Task: estimate the ML-r2SCAN+rVV10 shifted to the HSE06 gap result for triclinic Cs₂Ca₉Ce₂ThS₁₆ (space group P-1, no. 2).
Answer: onset of direct absorption at 10 per μm 3.07 eV